Machine-learning estimates, not calculations

formula	symmetry	case	theory	migration barrier [eV]
monoclinic O2Zr	P2_1/c, #14	vanadium hopping between interstitial positions, charge state +5	surrogate DFT (r2SCAN)	2